Mg2Ni3O8 in C2/m by ML-r2SCAN+U (remark: without LO-TO splitting) => highest zone-center phonon frequency 715 cm⁻¹
YPdSi in Pnma, (011) face by ML-r2SCAN+rVV10 => work function 3.01 eV